Learned estimates of DFT results for possibly hypothetical materials.

[ML-r²SCAN+rVV10] Pd(111)–B-terminated MoB2(0001) interface (remark: this method failed a lab check): interfacial cleavage energy = 3.86 J/m^2
[ML-r²SCAN+rVV10] Pd(111) on Si-ended Mo3Si(110) (A15 structure) (remark: this method failed a lab check): interfacial cleavage energy = 4.12 J/m^2
[ML-r²SCAN+rVV10] Al3Sc(111) on B-ended MgB2(0001) (aluminium diboride structure) (remark: this method failed a lab check): interfacial cleavage energy = 4.14 J/m^2
[ML-r²SCAN+rVV10] Pd(111)–Ta3N5(011) interface (remark: this method failed a lab check): interfacial cleavage energy = 1.93 J/m^2
[ML-r²SCAN+rVV10] CuPd(110)–Pt2Si(101) interface (remark: this method failed a lab check): interfacial cleavage energy = 2.97 J/m^2
[ML-r²SCAN+rVV10] NiAl(110)–brookite-structured TiO2(110) interface (remark: this method failed a lab check): interfacial cleavage energy = 0.95 J/m^2
[ML-r²SCAN+rVV10] AgMg(110)–SnO(001) interface (remark: this method failed a lab check): interfacial cleavage energy = 0.67 J/m^2
[ML-r²SCAN+rVV10] Ag(111)–HfSi2(101) interface (remark: this method failed a lab check): interfacial cleavage energy = 2.11 J/m^2
[ML-r²SCAN+rVV10] Nb(110) on Pt2Si(101) (ThH2 structure) (remark: this method failed a lab check): interfacial cleavage energy = 3.88 J/m^2
[ML-r²SCAN+rVV10] Hf(0001)–rutile-structured TiO2(100) interface (remark: this method failed a lab check): interfacial cleavage energy = 2.88 J/m^2
[ML-r²SCAN+rVV10] Zr(0001)–LiTaO3(10−10) interface (remark: this method failed a lab check): interfacial cleavage energy = 2.31 J/m^2
[ML-r²SCAN+rVV10] Cu(001)–polar orthorhombic hafnia-structured ZrO2(110) interface (remark: this method failed a lab check): interfacial cleavage energy = 1.40 J/m^2